Surrogate-model predictions for real and hypothetical materials (not calculations).

1. BaMg₂Sb₂ (space group No. 164), point defect Ni(Mg): ML-r2SCAN+rVV10 with HSE06 band edges (remark: further charges may be stable) transition level above valence band (0/-1) 0.68 eV
2. TiGeO₄(001) surface (space group No. 47): ML-DFT (r2SCAN) ionization potential 7.82 eV
3. CsSr2Zr2NbN6 (space group P-3m1): ML-r2SCAN+rVV10 bulk modulus 141 GPa
4. Ag(111) on KTaO3(110) (cubic perovskite structure): ML-r2SCAN+rVV10 (remark: this method failed a lab check) work of separation 0.58 J/m²
5. amorphous Ni47Al42Hf11 oxide: ML-r2SCAN+rVV10 (remark: a learned potential made the glass) Young's modulus 134 GPa
6. InAlP₂ (001) contacted by ErH₂: ML-DFT (r2SCAN) interface energy -0.38 J/m²
7. YSc2Zn (space group Immm), (017) surface: ML-r2SCAN+rVV10 work function 3.36 eV
8. Mg₂MoO₅ (space group No. 33): ML-DFT (r2SCAN) mean linear thermal expansion at 300 K 11.0 ppm/K